Estimated by a model fitted to DFT

| Crystal | Symmetry | Case | Method | Result |
|---|---|---|---|---|
| alpha-SnO | P4/nmm | Ga on Sn's site next to Sb on Sn's site | surrogate HSE06 hybrid DFT | binding energy of the complex (Fermi level in the middle of the gap, energy cost of separating the pair) 0.3 eV |
| α-quartz SiO2 | P3221 | Re on Si's site next to interstitial Si | estimated HSE06 hybrid DFT | binding energy of the complex (Re_Si^{-1} + Si_i^{-1} -> (Re_Si-Si_i)^{-2}, energy cost of separating the pair) 1.7 eV |
| hexagonal boron nitride | - | pair made of a nitrogen-on-boron antisite defect and an indium-on-boron substitution | ML-HSE06 hybrid DFT | binding energy of the complex (In_B^{0} + N_B^{+1} -> (In_B-N_B)^{+1}, energy cost of separating the pair) 0.96 eV |
| gallium nitride | - | pair made of sodium in an interstitial position and an indium-on-gallium substitution | ML-estimated HSE06 hybrid DFT | binding energy of the complex (In_Ga^{0} + Na_i^{+1} -> (In_Ga-Na_i)^{+1}, energy cost of separating the pair) 0.07 eV |
| HfSiO4 | I41/amd | La on Hf's site next to Mo on Si's site | surrogate HSE06 hybrid DFT | binding energy of the complex (La_Hf^{-1} + Mo_Si^{0} -> (La_Hf-Mo_Si)^{-1}, energy cost of separating the pair) 0.21 eV |
| tungstenite (tungsten disulfide) | P63/mmc | pair made of a silicon-on-sulfur substitution and a niobium-on-tungsten substitution | ML-estimated HSE06 hybrid DFT | binding energy of the complex (neutral pair from neutral constituents, energy cost of separating the pair) 0.2 eV |
| polar orthorhombic hafnium oxide | Pca21 | pair made of an yttrium-on-hafnium substitution and a sodium-on-hafnium substitution | ML-HSE06 hybrid DFT | binding energy of the complex (Na_Hf^{0} + Y_Hf^{-1} -> (Na_Hf-Y_Hf)^{-1}, energy cost of separating the pair) 0.39 eV |
| zinc oxide | - | pair made of a phosphorus-on-oxygen substitution and a fluorine-on-oxygen substitution | ML-HSE06 hybrid DFT | binding energy of the complex (F_O^{+1} + P_O^{0} -> (F_O-P_O)^{+1}, energy cost of separating the pair) 0.17 eV |